Machine-learning estimates, not calculations

Crystal & Functional & Remark & Work of separation [J/m²] \\
\hline
tetragonal SrMoO$_4$(001) with a tetragonal ZnGeP$_2$(100) overlayer & surrogate r2SCAN+rVV10 & - & 0.47 \\
hexagonal SrAg$_5$(10$\bar{1}$0) with an orthorhombic Cu$_2$SnTe$_3$(010) overlayer & surrogate r2SCAN+rVV10 & - & 1.33 \\
Pd(001) on MoSi2(101) (molybdenum disilicide structure) & surrogate r2SCAN+rVV10 & this method has passed no lab check, and failed one on pairs that react & 4.43 \\
P6/mmm ThNi2(10-10) on Fm-3m YP(100) & surrogate r2SCAN+rVV10 & - & 2.19 \\
cubic SrO(100) with a trigonal CaCd$_2$As$_2$(0001) overlayer & surrogate r2SCAN+rVV10 & - & 0.83 \\
rhombohedral HgIn(11$\bar{2}$0) with a cubic HfC(100) overlayer & surrogate r2SCAN+rVV10 & - & 1.28 \\
cubic SrO(100) with a cubic Rb$_2$SnCl$_6$(100) overlayer & surrogate r2SCAN+rVV10 & - & 0.24 \\
cubic LaSn$_3$(100) with a cubic ZrC(100) overlayer & surrogate r2SCAN+rVV10 & - & 2.18 \\
P4/mmm CuAu(110) on Pm-3m MgAg(110) & surrogate r2SCAN+rVV10 & - & 2.51 \\
cubic Mo(111) with a cubic LaZn(100) overlayer & surrogate r2SCAN+rVV10 & - & 3.74 \\
orthorhombic KO(010) with an orthorhombic LaRh(010) overlayer & surrogate r2SCAN+rVV10 & this method failed a lab check: work of separation & 0.82 \\
cubic Cu(111) with a tetragonal WB(112) overlayer & surrogate r2SCAN+rVV10 & - & 3.45 \\
Ga(010) on CeO2(110) (fluorite structure) & surrogate r2SCAN+rVV10 & this method failed a lab check: a work of adhesion's change between two substrates & 1.5 \\
cubic YbIn(110) with a trigonal IrGe$_4$(10$\bar{1}$1) overlayer & surrogate r2SCAN+rVV10 & - & 1.89 \\
cubic PdCu$_3$(110) with a cubic LuMg(100) overlayer & surrogate r2SCAN+rVV10 & - & 3.77 \\
cubic MgCu$_2$(111) with an orthorhombic CrB(010) overlayer & surrogate r2SCAN+rVV10 & - & 3.65 \\
cubic BaF$_2$(111) with a cubic KCl(100) overlayer & surrogate r2SCAN+rVV10 & - & 0.24 \\
orthorhombic LaScO$_3$(001) with an orthorhombic Na$_2$S$_5$(110) overlayer & surrogate r2SCAN+rVV10 & - & 0.68 \\
cubic LaRh$_2$(100) with a cubic SrTl(100) overlayer & surrogate r2SCAN+rVV10 & - & 2.23 \\
trigonal HfS$_2$(0001) with a tetragonal Pt$_3$Ge(101) overlayer & surrogate r2SCAN+rVV10 & this method failed a lab check: work of separation & 0.73 \\
cubic PbF$_2$(111) with an orthorhombic AlO$_2$H(100) overlayer & surrogate r2SCAN+rVV10 & - & 0.65 \\
cubic Cu$_3$TaSe$_4$(110) with a tetragonal HgCdTe$_2$(100) [zincblende (110)] overlayer & surrogate r2SCAN+rVV10 & - & 0.53 \\
tetragonal KAgO(101) with a rhombohedral InF$_3$(01$\bar{1}$2) overlayer & surrogate r2SCAN+rVV10 & - & 0.56 \\
cubic YIr$_2$(110) with a tetragonal IrO$_2$(110) overlayer & surrogate r2SCAN+rVV10 & - & 3.54 \\
cubic C(110) with a hexagonal ZnO(11$\bar{2}$0) overlayer & surrogate r2SCAN+rVV10 & - & 1.6 \\
orthorhombic PrScO$_3$(101) with a tetragonal VNi$_3$(001) overlayer & surrogate r2SCAN+rVV10 & this method failed a lab check: work of separation & 2.33 \\
P63/mmc Ti3SiC2(0001) on F-43m GaAs(111)B & surrogate r2SCAN+rVV10 & this method failed a lab check: work of separation & 3.67 \\
Fm-3m ScSb(100) on Cmme Pb2OClF(010) & surrogate r2SCAN+rVV10 & this method failed a lab check: work of separation & 0.57 \\
tetragonal CuGaTe$_2$(110) with a hexagonal HfB$_2$(10$\bar{1}$1) overlayer & surrogate r2SCAN+rVV10 & this method failed a lab check: work of separation & 1.53 \\
trigonal BaSb$_2$O$_6$(10$\bar{1}$1) with a hexagonal AlN(11$\bar{2}$0) overlayer & surrogate r2SCAN+rVV10 & - & 2.2 \\
hexagonal Mg(0001) with a rhombohedral PtCoO$_2$(01$\bar{1}$2) overlayer & surrogate r2SCAN+rVV10 & - & 2.58 \\
tetragonal Cu$_2$ZnSnS$_4$(100) with an orthorhombic SrRuO$_3$(010) overlayer & surrogate r2SCAN+rVV10 & this method failed a lab check: work of separation & 1.35 \\